Estimated by a model fitted to DFT

Task: estimate the ML-HSE06 hybrid DFT result for the (Ag_Hf–Fᵢ) defect complex in ferroelectric orthorhombic hafnium oxide.
Answer: binding energy for Ag_Hf (q = 0) + Fᵢ (q = 0) → (Ag_Hf–Fᵢ) (q = 0) (positive = bound) 1.26 eV